Zr$_{3}$TaN$_{4}$ (space group No. 221), neutral point defect V$_\text{N}$, N-rich
functional: ML-r2SCAN
E$_{form}$: 2.1 eV